Machine-learning estimates, not calculations

{"compound": "wurtzite GaN", "system": "La_Ga substitution next to Sb on the Ga site", "method": "ML-predicted HSE06", "charge-neutral pair binding energy [eV]": 0.06}
{"compound": "α-quartz SiO2", "space_group": "P3221", "system": "C in place of one Si atom next to Cd on the Si site", "method": "surrogate HSE06", "energy released by the reaction C_Si(0) + Cd_Si(-2) → C_Si–Cd_Si(-2) [eV]": 0.89}
{"compound": "beta-Si3N4", "space_group": "P63/m", "system": "B on Si's site next to Y on Si's site", "method": "ML-HSE06", "binding energy of the -2 complex [eV]": -0.23}
{"compound": "bixbyite Sc2O3", "system": "nearest-neighbour pair of the S_O substitutional defect and As on the Sc sublattice", "method": "ML-estimated HSE06", "binding energy of the complex formed via As_Sc(+2) + S_O(+2) → As_Sc–S_O(+4) [eV]": 0.11}
{"compound": "c-In2O3", "system": "Li in place of one In atom next to Mo substituting for In", "method": "ML-estimated HSE06", "binding energy (attraction positive) for Li_In(-2) + Mo_In(+2) → Li_In–Mo_In(0) [eV]": 1.83}
{"compound": "monoclinic ZrO2", "system": "La on Zr's site next to Re on Zr's site", "method": "ML-HSE06", "neutral-state association energy [eV]": 3.36}
{"compound": "hexagonal La2O3", "system": "Hf_La-Cu_i complex", "method": "surrogate HSE06", "charge-neutral pair binding energy [eV]": 1.3}
{"compound": "m-HfO2", "system": "P in place of one O atom paired with Sn on the Hf site", "method": "ML-HSE06", "energy lowering upon pairing, P_O(-1) + Sn_Hf(0) → P_O–Sn_Hf(-1) [eV]": 0.83}
{"compound": "ceria (CeO2)", "system": "nearest-neighbor pair of calcium in place of one cerium atom and aluminum in place of one cerium atom", "method": "ML-predicted HSE06", "defect-pair binding energy for Al_Ce(-1) + Ca_Ce(-2) → Al_Ce–Ca_Ce(-3) [eV]": 0.14}
{"compound": "HfSiO4", "space_group": "I41/amd", "system": "H_i defect and a single I atom replacing O side by side", "method": "ML-HSE06", "binding energy (positive if they attract) (I_O(+1) + H_i(-1) → I_O–H_i(0)) [eV]": 1.14}
{"compound": "zinc-blende SiGe", "system": "Al_Ge substitutional defect next to the Pd-on-Si substitution, an ordered alloy", "method": "ML-estimated HSE06", "binding energy (positive if they attract) (Al_Ge(-1) + Pd_Si(-1) → Al_Ge–Pd_Si(-2)) [eV]": -0.07}
{"compound": "zinc-blende ZnTe", "system": "complex of the Sb_Zn substitutional defect and Mn on the Zn sublattice at nearest-neighbour separation", "method": "ML-estimated HSE06", "energy lowering upon pairing, Mn_Zn(-1) + Sb_Zn(0) → Mn_Zn–Sb_Zn(-1) [eV]": 0.24}
{"compound": "4H-SiC", "system": "substitutional Zn on the Si sublattice beside N at a C site", "method": "ML-predicted HSE06", "binding energy of the complex formed via N_C(+1) + Zn_Si(-1) → N_C–Zn_Si(0) [eV]": 1.3}
{"compound": "alpha-Al2O3", "system": "Li occupying one Al site paired with the B_Al substitutional defect at nearest-neighbour distance", "method": "ML-HSE06", "binding energy (positive if they attract) (B_Al(0) + Li_Al(-1) → B_Al–Li_Al(-1)) [eV]": 0.87}
{"compound": "zinc-blende BAs", "system": "N interstitial beside a Cr interstitial", "method": "ML-HSE06", "binding energy (positive if they attract) (between neutral defects) [eV]": 2.18}
{"compound": "diamond", "system": "nearest-neighbor pair of Lu at a C site and substitutional Al on the C sublattice", "method": "ML-HSE06", "binding energy for Al_C(-1) + Lu_C(+1) → Al_C–Lu_C(0) [eV]": 4.04}
{"compound": "wurtzite BeO", "space_group": "P63mc", "system": "Li substituting for Be paired with a vacant Be site", "method": "ML-estimated HSE06", "binding energy (positive if they attract) (Li_Be(-1) + v_Be(-1) → Li_Be–v_Be(-2)) [eV]": -0.15}
{"compound": "alpha-SnO", "space_group": "P4/nmm", "system": "Ba occupying one Sn site paired with one C atom in an interstitial position at nearest-neighbour distance", "method": "estimated HSE06", "binding energy (attraction positive) for Ba_Sn(0) + C_i(0) → Ba_Sn–C_i(0) [eV]": 0.28}
{"compound": "In0.5Ga0.5As, with In and Ga in alternate (001) planes (the real alloy is mostly random)", "system": "single S atom replacing As next to a single Cu interstitial", "method": "surrogate HSE06", "binding energy for S_As(+1) + Cu_i(+1) + 2 e⁻ → S_As–Cu_i(0) [eV]": -0.17}
{"compound": "wurtzite AlN", "system": "substitutional Ga on the Al sublattice next to an extra, interstitial Co atom", "method": "ML-predicted HSE06", "binding energy (positive if they attract) (between neutral defects) [eV]": 0.16}
{"compound": "diamond cubic Si", "space_group": "Fd-3m", "system": "one Ta atom in place of a host Si atom in the first coordination shell of Bi substituting for Si", "method": "ML-estimated HSE06", "E_B (neutral) [eV]": 0.53}
{"compound": "bulk hexagonal BN", "system": "Cl_N-H_i pair", "method": "estimated HSE06", "binding energy for all-neutral constituents [eV]": 3.83}
{"compound": "Si2N2O", "space_group": "Cmc21", "system": "nearest-neighbor pair of the Si vacancy and Ga substituting for Si", "method": "ML-predicted HSE06", "binding energy (positive if they attract) (Ga_Si(0) + v_Si(+1) → Ga_Si–v_Si(+1)) [eV]": 1.23}
{"compound": "zinc-blende AlAs", "space_group": "F-43m", "system": "Br on As's site next to Sb on Al's site", "method": "ML-HSE06", "binding energy (positive if they attract) (Fermi level at the valence band's top) [eV]": -1.67}